Surrogate-model predictions

Compound  Space group  Case  Method  Remark  Result
monoclinic HfO2  P21/c  Ti on Hf's site next to interstitial Ni  ML-estimated HSE06  shallow levels aren't counted  (1+/0) CTL above the VBM 3.16 eV
β-Ga<sub>2</sub>O<sub>3</sub>  -  nitrogen–boron defect pair (N<sub>i</sub>–B<sub>Ga</sub>)  surrogate HSE06  -  association energy (positive if bound) for B<sub>Ga</sub><sup>×</sup> + N<sub>i</sub><sup>•</sup> ⇌ (B<sub>Ga</sub>–N<sub>i</sub>)<sup>•</sup> 0.99 eV
GeO2  P3121  Lu migration by the interstitial mechanism, α-quartz, charge +3  surrogate r2SCAN  -  migration barrier 0.61 eV
wurtzite ZnO  P63mc  Cl on O's site next to Ge on Zn's site  estimated HSE06  -  association energy (positive if bound) for Cl<sub>O</sub><sup>•</sup> + Ge<sub>Zn</sub><sup>••</sup> ⇌ (Cl<sub>O</sub>–Ge<sub>Zn</sub>)<sup>•••</sup> -1.36 eV
4H-SiC  P63mc  Au on Si's site next to interstitial F  estimated HSE06  -  association energy (positive if bound) for Fermi energy at the valence band edge 0.8 eV
AlN  -  phosphorus–indium defect pair (P<sub>N</sub>–In<sub>Al</sub>)  ML-estimated HSE06  -  association energy (positive if bound) for neutral defects -0.05 eV
GaP  -  sodium–sulfur defect pair (Na<sub>i</sub>–S<sub>P</sub>)  surrogate HSE06  -  association energy (positive if bound) for neutral defects -0.04 eV
GaAs  -  beryllium–carbon defect pair (Be<sub>i</sub>–C<sub>As</sub>)  surrogate HSE06  -  association energy (positive if bound) for neutral defects 1.82 eV
GaN  -  hydrogen–silicon defect pair (H<sub>i</sub>–Si<sub>N</sub>)  ML-estimated HSE06  -  association energy (positive if bound) for neutral defects 3.12 eV
Si  -  sodium–vacancy defect pair (Na<sub>i</sub>–V<sub>Si</sub>)  surrogate HSE06  -  association energy (positive if bound) for V<sub>Si</sub><sup>×</sup> + Na<sub>i</sub><sup>•</sup> ⇌ (V<sub>Si</sub>–Na<sub>i</sub>)<sup>•</sup> 0.53 eV
θ-Al<sub>2</sub>O<sub>3</sub>  -  cobalt interstitial migration, triply positive  ML-predicted r2SCAN  -  migration barrier 1.47 eV
HfSiO4  I41/amd  Be on Si's site next to Zr on Hf's site  surrogate HSE06  -  association energy (positive if bound) for Be<sub>Si</sub>′′ + Zr<sub>Hf</sub><sup>×</sup> ⇌ (Be<sub>Si</sub>–Zr<sub>Hf</sub>)′′ 0.2 eV
rutile SnO2  P42/mnm  C on O's site next to Nb on Sn's site  estimated HSE06  shallow levels aren't counted  (0/1-) CTL above the VBM 2.84 eV
zinc-blende GaSb  F-43m  Zn on Ga's site next to interstitial F  estimated HSE06  -  association energy (positive if bound) for Zn<sub>Ga</sub>′ + F<sub>i</sub>′ ⇌ (Zn<sub>Ga</sub>–F<sub>i</sub>)′′ -0.27 eV
zinc-blende Si<sub>0.5</sub>Ge<sub>0.5</sub>  F-43m, No. 216  carbon–bismuth defect pair (C<sub>Si</sub>–Bi<sub>Si</sub>), an ordered alloy  ML-predicted HSE06  -  association energy (positive if bound) for neutral defects 0.25 eV
CaF2  Fm-3m  Ti on Ca's site next to interstitial F  estimated HSE06  shallow levels aren't counted  (2+/1+) CTL below the CBM 8.84 eV
tetragonal ZrO<sub>2</sub>  -  boron interstitial migration, singly negative  estimated HSE06  -  migration barrier 1.7 eV